A P vacancy in ordered Al$_{0.8}$In$_{0.2}$As$_{0.125}$P$_{0.875}$ (P2$_{1}$/c, No. 14) (at the allowed chemical potentials that minimize its formation energy) was studied in ML-r²SCAN+rVV10 with HSE06 band edges (remark: further charges may be stable), where its formation energy (E$_{F}$ = E$_{g}$/2) equals 2.44 eV.
The (Al_F + F_Al) defect complex in Zr$_{6}$F$_{7}$Al$_{16}$ (Fm-3m, No. 225) (charge: 0) was studied in ML-r2SCAN meta-GGA, where its formation energy of a close antisite pair equals 1.79 eV.
the Ga$_{6}$Co$_{5}$Cu$_{3}$(2-1-12) surface (P-31m, No. 162) was studied in ML-r2SCAN meta-GGA, where its WF equals 4.65 eV.
Within ML-r²SCAN+rVV10, BaLaCuS$_{3}$ (Cmcm, No. 63) is found to have a predicted band gap of 1.52 eV.
the elpasolite Rb$_{2}$KCrF$_{6}$(111) surface was studied in ML-r²SCAN+U, where its E$_{surf}$ equals 0.42 J/m^2.
Within ML-HSE06+SOC, the Al$_{0.5625}$Ga$_{0.4375}$As$_{0.375}$Sb$_{0.625}$/In$_{0.625}$Ga$_{0.375}$As$_{0.875}$P$_{0.125}$ heterojunction, (110) orientation, at the in-plane lattice constant of Ge (remark: this method failed a lab check) is found to have a CBO (In$_{0.625}$Ga$_{0.375}$As$_{0.875}$P$_{0.125}$ − Al$_{0.5625}$Ga$_{0.4375}$As$_{0.375}$Sb$_{0.625}$) of -0.35 eV.
Cs6Nb4O13 (P4/mmm) was studied in ML-r2SCAN meta-GGA, where its electron band mass equals 0.66 m_0.
Within ML-r²SCAN+D3, a-Si–As–Te–S (17 at.% Si, 33 at.% As, 35 at.% Te and 15 at.% S) (remark: a learned potential made the glass) is found to have a formation energy E$_{f}$ of -0.05 eV atom⁻¹.
Ta$_{4}$Zn$_{3}$P (P4/mmm, No. 123) was studied in ML-r2SCAN meta-GGA, where its shear modulus of elasticity equals 82 GPa.
Within ML-r²SCAN with hybrid band edges, the amorphous Al$_{0.6}$Zr$_{0.4}$O$_{1.03}$N$_{0.44}$/Ge interface (remark: a learned potential made the glass; this method failed a lab check) is found to have a CBO (Al$_{0.6}$Zr$_{0.4}$O$_{1.03}$N$_{0.44}$ − Ge) of 1.93 eV.
Within ML-r²SCAN+rVV10, Fm-3m TaN(100) on P63/mmc YCuO2(10-10), fit 2 (remark: this method failed a lab check) is found to have an ideal work of separation of 1.49 J/m^2.
the Gd$_{2}$ZnO$_{4}$(001) surface (Cmce, No. 64) was studied in ML-r²SCAN+rVV10, where its E$_{surf}$ equals 1.25 J/m^2.
Within ML-r²SCAN with hybrid band edges, the amorphous Si$_{0.7}$Ga$_{0.3}$O$_{1.13}$N$_{0.48}$/4H-SiC interface (remark: a learned potential made the glass; this method failed a lab check) is found to have a CBO (Si$_{0.7}$Ga$_{0.3}$O$_{1.13}$N$_{0.48}$ − 4H-SiC) of 1.23 eV.
AlCu4Si2Ag3Pd2 (P2/m) was studied in ML-r2SCAN meta-GGA, where its shear modulus of elasticity equals 37.7 GPa.
Within ML-r²SCAN+rVV10, Ca$_{3}$SiO$_{4}$I$_{2}$ (P-1, No. 2) is found to have a predicted band gap of 4.46 eV.
Within ML-r²SCAN+rVV10 with HSE06 band edges, Bi$_{2}$Te$_{2}$Se(0001) on Li$_{3}$NbO$_{4}$(100) is found to have a VBO (Bi$_{2}$Te$_{2}$Se − Li$_{3}$NbO$_{4}$) of 2.07 eV.
The (001) facet of LuTaO$_{4}$ (lutetium tantalate) (I4$_{1}$/a, No. 88) was studied in ML-r2SCAN meta-GGA, where its E$_{surf}$ equals 1.07 J/m^2.
Within ML-r2SCAN meta-GGA, Ta$_{2}$MoN$_{2}$ (Fm-3m, No. 225) is found to have a direction-averaged coefficient of linear thermal expansion (CLTE) at 300 K of 5.7 ppm/K.
La$_{3}$Sc$_{5}$O$_{12}$ (Ia-3d, No. 230) was studied in ML-r2SCAN meta-GGA (remark: without LO-TO splitting), where its highest Γ-point phonon frequency equals 717 cm^-1.
amorphous Ti37Al34Zr29 oxide was studied in ML-r2SCAN meta-GGA (remark: a learned potential made the glass), where its static k value equals 19.6.
Within ML-PBEsol+SOC, HfTaTc2 (Fm-3m) is found to have an intrinsic resistivity at 300 K of 6.5 μΩ-cm.
Within ML-r²SCAN with hybrid band edges, the amorphous Nb$_{0.6}$Pr$_{0.4}$O$_{2.1}$/4H-SiC interface (remark: a learned potential made the glass; this method failed a lab check; 4f levels left out) is found to have a CBO (Nb$_{0.6}$Pr$_{0.4}$O$_{2.1}$ − 4H-SiC) of -0.17 eV.
C$_{2}$H$_{6}$CsO$_{10}$P$_{2}$V$_{2}$ (P-1, No. 2) was studied in ML-r²SCAN+U+rVV10, where its predicted band gap equals 1.92 eV.
Within ML-HSE06+SOC, the InAsSb (Sb content 62.5%)/InAlP (In content 56.25%) heterojunction, (110) orientation, at the in-plane lattice constant of GaSb (remark: this method failed a lab check) is found to have a VBO (InAs$_{0.375}$Sb$_{0.625}$ − In$_{0.5625}$Al$_{0.4375}$P) of 0.96 eV.